Predictions of a model fitted to DFT for materials that may not exist (not calculations).

ML-r2SCAN+rVV10 predicts that Zn3CdAt2Br6 (space group R-3m) has an estimated band gap of 2.06 eV.
ML-r2SCAN predicts that a neutral Zn vacancy in MgCoZn2 (space group Fm-3m) (Zn-rich) has a formation energy of 0.67 eV.
ML-r2SCAN+rVV10 with HSE06 band edges predicts that the hexagonal Ru(10-11)/rhombohedral LaAlO3(10-14) interface (remark: this method failed a lab check) has an electron barrier of 1.68 eV.
ML-r2SCAN predicts that amorphous 60.5TiO2·16.4Y2O3·15.1La2O3·7.9SiO2 (remark: a learned potential made the glass) has an estimated gap with tail states of 3.40 eV.
ML-r2SCAN predicts that Zn4MgS5 (space group R3m) has a mean lattice thermal conductivity with one isotope of each element at 300 K by the Boltzmann equation in r2SCAN of 20.4 W/(m K).
ML-r2SCAN predicts that W6Pd3Ag2Tc2Ga9 (space group R3m) has a bulk modulus of 182 GPa.
an ML model of the study of adsorption in HSE06 (starting from r2SCAN+rVV10's structures) predicts that the Rb8Sb2S (114) surface (space group Immm) has an adsorption energy of CO by HSE06 of -0.41 eV.
ML-r2SCAN predicts that AlPd6Hf (space group P4/mmm) has a formation energy of -0.76 eV per atom.
ML-r2SCAN predicts that the (110) surface of CsPd2P2 (space group I4/mmm) has a work function of 3.28 eV.
ML-PBEsol predicts that Tl8RbCl (space group Pmmm) has a phonon-limited resistivity at 300 K of 60 μΩ cm.
ML-r2SCAN+rVV10 predicts that a-Ti0.64Ge0.36O1.455N0.364 (remark: a learned potential made the glass) has a formation energy of -2.41 eV/atom.
ML-r2SCAN predicts that the interchange of one Ge atom and one Re atom in ReGe2 (space group I4/mmm) (charge: 0) has an energy to exchange two nearby atoms of 2.85 eV.
an ML model of a dielectric-dependent hybrid+SOC gives BiGaO3/BaHf0.75Sn0.25O3 grown on LSAT(001) (remark: this method failed a lab check) a hole barrier from the first layer into the second of 1.30 eV.
ML-r2SCAN gives the Pd2CeSi2 (102) surface (space group P4/nmm) a surface energy of 1.40 J/m².
ML-r2SCAN gives Ag7Al4Sc3Mg (space group P4/mmm) an estimated band gap of 0.00 eV.
ML-r2SCAN gives Cs2Sn2S3 (space group C2/m) an estimated band gap of 1.34 eV.
ML-r2SCAN, quasi-harmonic to first order predicts that Ti8GeSi7 (space group P-1) has a mean linear thermal expansion at 300 K by r2SCAN of 8.3 10⁻⁶/K.
ML-HSE06+SOC predicts that Si/Ge0.90625Sn0.09375 grown on Si0.25Ge0.75(110) (remark: this method failed a lab check) has a hole barrier from the first layer into the second of -0.93 eV.
ML-r2SCAN+U predicts that Fe7Si2O12 (space group C2/c) has a shear modulus of 61 GPa.
ML-r2SCAN gives the RhGaO4 (10-1) surface (space group P2_1/c) a surface energy of 1.29 J/m².
ML-r2SCAN+rVV10 with HSE06 band edges gives the CaF2-type NiSi2(110)/cubic LaAlO3(100) interface (remark: this method failed a lab check) an electron barrier of 1.32 eV.
ML-r2SCAN+rVV10 predicts that Ni(111) on NaF(110) (rock salt structure) (remark: this method failed a lab check) has a work of separation of 0.63 J/m².
ML-r2SCAN gives the Pt2V13 (001) surface (space group P-1) a work function of 4.26 eV.
ML-r2SCAN predicts that a-Si39Te32Se29 (remark: a learned potential made the glass) has a static dielectric constant of 8.2.
ML-PBEsol predicts that the Pd3IrGe2 (001) surface (space group P-4m2) has a work function of 4.65 eV.
ML-r2SCAN+rVV10 predicts that a-Hf0.59Mg0.35Sr0.06O1.451N0.093 (remark: a learned potential made the glass) has a Young's modulus of 135 GPa.
ML-DD-RSH-CAM with spin-orbit coupling gives gadolinium scandate (GdScO3) (space group R3) an estimated band gap of 7.25 eV.
ML-r2SCAN with HSE06 band edges predicts that a RhGa contact on AlSb(110) (remark: this method failed a lab check) has an electron barrier of 0.97 eV.
ML-r2SCAN+rVV10 with HSE06 band edges gives N on Te's site in Cu2HgSiTe3Se (space group Cm) (in the growth that favours it most) (remark: further charges may be stable) a formation energy with Fermi level in mid gap of 3.23 eV.
ML-r2SCAN predicts that LaTi4SiAg2SnRu9 (space group P1) has a plasma frequency of 2.74 eV.
ML-r2SCAN+rVV10 predicts that Pd(001) on B-ended MgB2(0001) (aluminium diboride structure) (remark: this method failed a lab check) has a work of separation of 4.83 J/m².
an ML model of the study of a defect (r2SCAN, against HSE06's band edges) gives the point defect Ni_Ca in Ga2Ca3As4 (space group C2/c) (remark: further charges may be stable) a defect's formation energy in mid-gap, under the growth that favours it of 1.12 eV.